Estimates, from a fitted model

Columns: ML-estimated energy of formation [eV/atom]; ML-estimated hardness [GPa]; ML-estimated total thermal conductivity [W/(m K)]; ML-estimated point of fusion [kelvins]; ML-estimated Young's modulus E [GPa]
La24Y5 is -0.03, 0.48, 10, 1200, 39.4
Nd2Yb15Ge2 is -0.26, 0.75, 0.9, 1100, 36.0
Sb3Rh8 is -0.36, 3.8, 13, 1600, 186
MgAg2 is -0.15, 1.5, 190, 1100, 64
Na3Zn2 (space group P4_2/mnm) is 0.00, 0.76, 40, 470, 15.5
La3Fe5O12 is -2.6, 8, 4.3, 1800, 155
Ta3Nb6B13 is -0.79, 24, 66, 3100, 515
NaH2Cl3 is -1.2, 0.31, 1.5, 340, 17.1
TaCo2Si is -0.50, 11, 18, 1900, 255
SeO (space group P4_2/m) is -0.52, 1.8, 4.2, 500, 26.7
CuH6SeO7 is -1.0, 2.3, 2.1, 560, 44.9
CsIBr2 is -1.2, 0.42, 0.41, 570, 12.5
Sc5As3 is -1.3, 6.6, 3.3, 2300, 142
Tl2Se3 is -0.23, 0.60, 0.54, 650, 23.7
W(ClO)2 (space group Cc) is -1.6, 2.6, 2.2, 720, 40.8
Ho3BeO5 is -3.7, 9, 3.8, 2400, 191